These calculated values have been blurred a little, so none is exact

[approximate hybrid DFT (HSE06)] monoclinic hafnium oxide, Ti_Hf-Al_Hf complex: pair binding energy for Al_Hf[-1] + Ti_Hf[0] ⇌ (Al_Hf-Ti_Hf)[-1] (positive if bound) = 0.17 eV